Machine-learning estimates, not calculations

We ran ML-predicted r²SCAN on interstitial vanadium diffusion in 4H-SiC (singly positive) and found that its migration barrier is 2.84 eV.

We ran ML-predicted HSE on the Sc-vacancy pair (Sc(Ge)–V(Si)) in zincblende SiGe (an ordered alloy) (remark: shallow levels aren't counted) and found that its transition level above valence band (+1/0) is 0.05 eV.

We ran ML-estimated HSE on the As-W pair (As(O)–W(Zr)) in monoclinic ZrO2 [No. 14] and found that its binding energy (positive if they attract) (between neutral defects) is 2.17 eV.

We ran estimated HSE on the Ag-Cr pair (Ag(B)–Cr(i)) in h-BN and found that its binding energy (positive if they attract) (Fermi level at mid-gap) is 3.67 eV.

We ran ML-predicted HSE on Au migration by the interstitial mechanism in Ga2O3 [C2/m] (β-phase, charge +3) and found that its migration barrier is 1.07 eV.

When C on Te's site next to Na on Zn's site in ZnTe [F-43m] is calculated with ML-estimated HSE (remark: shallow levels aren't counted), the transition level above valence band (-1/-3) is 0.86 eV.

We ran estimated HSE on the Ga-Li pair (Ga(O)–Li(Be)) in wurtzite BeO and found that its binding energy (positive if they attract) (Ga_O(0) + Li_Be(-1) → Ga_O–Li_Be(-1)) is 0.5 eV.

When Fe(i) diffusion in monoclinic HfO2 (doubly positive) is calculated with estimated r²SCAN, the migration barrier is 3.51 eV.

We ran ML-estimated HSE on the C-N pair (C(N)–N(i)) in GaN (remark: shallow levels aren't counted) and found that its transition level above valence band (+3/+2) is 0.4 eV.

We ran estimated HSE on the C-Na pair (C(O)–Na(Zr)) in HfZrO4 [No. 7] (an ordered alloy) (remark: shallow levels aren't counted) and found that its transition level above valence band (+3/+1) is 2.83 eV.

We ran ML-estimated HSE on the La-Re pair (La(Ga)–Re(Ga)) in InGaZnO4 [No. 10] (an ordered alloy) and found that its binding energy (positive if they attract) (between neutral defects) is 0.23 eV.

When the Cu-Y pair (Cu(Mg)–Y(Mg)) in MgO is calculated with estimated HSE, the binding energy (positive if they attract) (Cu_Mg(0) + Y_Mg(+1) → Cu_Mg–Y_Mg(+1)) is 0.16 eV.

When the Ga-H pair (Ga(N)–H(i)) in AlN is calculated with ML-HSE, the binding energy (positive if they attract) (Fermi level at the conduction band's bottom) is -0.53 eV.

When the Al-W pair (Al(La)–W(La)) in hexagonal La2O3 is calculated with surrogate HSE, the binding energy (positive if they attract) (Fermi level at mid-gap) is 0.57 eV.

We ran ML-estimated r²SCAN on Mn(i) diffusion in corundum Al2O3 (doubly positive) and found that its migration barrier is 3.21 eV.

When the Al-Cr pair (Al(C)–Cr(i)) in cubic diamond (C) is calculated with ML-predicted HSE (remark: shallow levels aren't counted), the transition level above valence band (+1/0) is 3.06 eV.

When the Ga-Ti pair (Ga(O)–Ti(In)) in bixbyite In2O3 [No. 206] is calculated with ML-predicted HSE, the binding energy (positive if they attract) (Fermi level at mid-gap) is -0.5 eV.

When the Nb-W pair (Nb(Ge)–W(Ge)) in α-quartz GeO2 [No. 152] is calculated with ML-estimated HSE, the binding energy (positive if they attract) (Nb_Ge(0) + W_Ge(0) → Nb_Ge–W_Ge(0)) is 0.57 eV.

When Ta migration by the interstitial mechanism in Sc2O3 [Ia-3] (bixbyite, charge +5) is calculated with ML-r²SCAN, the migration barrier is 2.31 eV.

We ran ML-HSE on Al on Si's site next to Mg on Si's site in ZrSiO4 [I41/amd] and found that its binding energy (positive if they attract) (Fermi level at the valence band's top) is 0.63 eV.

We ran ML-estimated HSE on the As-P pair (As(Ga)–P(Ga)) in GaAs and found that its binding energy (positive if they attract) (As_Ga(+1) + P_Ga(+1) → As_Ga–P_Ga(+2)) is 0.37 eV.

When the Te-Li pair (Te(Si)–Li(i)) in Si is calculated with ML-estimated HSE, the binding energy (positive if they attract) (Te_Si(+2) + Li_i(+1) → Te_Si–Li_i(+3)) is -0.74 eV.

We ran surrogate HSE on V(Sn)-mediated Be(Sn) diffusion in rutile SnO2 (net charge -6) and found that its migration barrier is 1.79 eV.

When C migration by the interstitial mechanism in Ge [Fd-3m] (diamond-cubic, charge +2) is calculated with ML-r²SCAN, the migration barrier is 0.65 eV.